Surrogate-model predictions

## cubic BaSnO3 (100)/orthorhombic KO (010)
surrogate r2SCAN+rVV10 results
separation work: 1.77 J m-2

## P4/mmm PdHg(110) on F-43m AlSb(111)B
surrogate r2SCAN+rVV10 results
remark: this method failed a lab check: work of separation
separation work: 1.43 J m-2

## tetragonal Hf3Te2 (001)/rock-salt KF (100)
surrogate r2SCAN+rVV10 results
remark: this method failed a lab check: work of separation
separation work: 0.22 J m-2

## tetragonal Cr5B3 (001)/L10 NbIr (100)
surrogate r2SCAN+rVV10 results
separation work: 5.47 J m-2

## tetragonal Ta2Ni (211)/marcasite-type NiSb2 (010)
surrogate r2SCAN+rVV10 results
separation work: 3.03 J m-2

## Zr (0001) on top of MoO3 (100)
surrogate r2SCAN+rVV10 results
remark: this method failed a lab check: a work of adhesion's change between two substrates
ideal work of separation (W_sep): 4.87 J m-2

## monoclinic NbAs2 (001)/monoclinic V2O5 (001)
surrogate r2SCAN+rVV10 results
remark: this method failed a lab check: work of separation
separation work: 2.14 J m-2

## trigonal TiTe2 (0001)/tetragonal ZnCN2 (110)
surrogate r2SCAN+rVV10 results
remark: this method failed a lab check: work of separation
separation work: 0.27 J m-2

## cubic CdS (110)/tetragonal CdSnP2 (110)
surrogate r2SCAN+rVV10 results
separation work: 1.3 J m-2

## P4/nmm BaHBr(001) on F-43m BeS(100)
surrogate r2SCAN+rVV10 results
separation work: 0.25 J m-2

## orthorhombic Sr2Sn (001)/rhombohedral KLaS2 (10-11)
surrogate r2SCAN+rVV10 results
separation work: 0.68 J m-2

## P4/mmm PdHg(110) on P213 CoSi(110)
surrogate r2SCAN+rVV10 results
separation work: 2.44 J m-2

## tetragonal Pb2ZrTiO6 (110) [perovskite (100)]/tetragonal CdSnP2 (100)
surrogate r2SCAN+rVV10 results
separation work: 0.59 J m-2

## CoAl (110) on top of TiC (110)
surrogate r2SCAN+rVV10 results
remark: this method has passed no lab check, and failed one on pairs that react
ideal work of separation (W_sep): 4.15 J m-2

## orthorhombic Cu3Ge (001)/body-centered tetragonal In (110)
surrogate r2SCAN+rVV10 results
separation work: 1.68 J m-2

## hexagonal WC (10-10)/cubic MgPd (110)
surrogate r2SCAN+rVV10 results
separation work: 3.03 J m-2

## tetragonal Hf2Si (101)/tetragonal NdOBr (001)
surrogate r2SCAN+rVV10 results
remark: this method failed a lab check: work of separation
separation work: 0.55 J m-2

## orthorhombic LaRh (010)/tetragonal Ti2N (110)
surrogate r2SCAN+rVV10 results
separation work: 2.42 J m-2

## Bi(0001) on HfC(110) (rock salt structure)
surrogate r2SCAN+rVV10 results
remark: this method has passed no lab check, and failed one on pairs that react
ideal work of separation (W_sep): 1.79 J m-2

## cubic CaS (100)/tetragonal Pb2ZrTiO6 (100) [perovskite (110)]
surrogate r2SCAN+rVV10 results
separation work: 0.94 J m-2

## cubic InP (110)/cubic Cu3TaSe4 (110)
surrogate r2SCAN+rVV10 results
separation work: 0.82 J m-2

## bcc W (100)/orthorhombic Cu2SnTe3 (101)
surrogate r2SCAN+rVV10 results
separation work: 2.96 J m-2

## TiSi2 (001) (Cmcm)/orthorhombic NiGe (011)
surrogate r2SCAN+rVV10 results
separation work: 2.15 J m-2

## P4/mmm TaRu(101) on Fd-3m Fe3O4(100)
surrogate r2SCAN+rVV10 results
separation work: 3.4 J m-2